Surrogate-model predictions

Within surrogate r2SCAN+rVV10, Pm-3m ZrRu(110) on P42/mnm SnO2(100) (remark: this method failed a lab check: work of separation) is found to have a work of separation (WoS) of 4.4 J/m^2.
a GaAs(110)/KErS2(10-14) junction was studied in surrogate r2SCAN+rVV10, where its work of separation (WoS) equals 0.5 J/m^2.